Surrogate-model predictions for materials that may not exist (not first-principles results)

[ML-HSE06] Ba2TiTa2O6(BO3)2 in No. 148: predicted energy gap = 4.46 eV
[ML-HSE06] Sr5Nb5O17 in No. 58: predicted energy gap = 0.00 eV
[ML-HSE06] C18H11ClN2S in No. 2: predicted energy gap = 2.94 eV
[ML-HSE06] SrZnOSe in Cmcm: predicted energy gap = 2.95 eV
[ML-HSE06] K2SrTi10O22 in No. 31: predicted energy gap = 4.37 eV
[ML-DD-RSH-CAM with spin-orbit coupling] BaCd2(AsO4)2 in No. 148: predicted energy gap = 5.96 eV
[ML-GW (G0W0@r²SCAN)] Sr3Bi2O5Te in No. 1: predicted energy gap = 2.98 eV
[ML-HSE06] CsKTlP in No. 44: predicted energy gap = 0.71 eV
[ML-HSE06] CaBe10C4N2 in No. 166: predicted energy gap = 1.76 eV
[ML-HSE06] AgZnCl3 in No. 62: predicted energy gap = 4.18 eV
[ML-GW (G0W0@r²SCAN)] Y2TeF4 in No. 166: predicted energy gap = 3.73 eV
[ML-HSE06] MgCa3W4O16 in No. 102: predicted energy gap = 5.05 eV
[ML-HSE06] YBeScHfO6 in No. 146: predicted energy gap = 6.41 eV
[ML-DD-r²SCANH with spin-orbit coupling] Mn2P2S7 in No. 5: predicted energy gap = 3.29 eV
[ML-HSE06] ordered Mg0.5Cd0.5S in No. 122: predicted energy gap = 3.24 eV
[ML-evGW0] MgTi2B4N2O8 in No. 2: predicted energy gap = 4.45 eV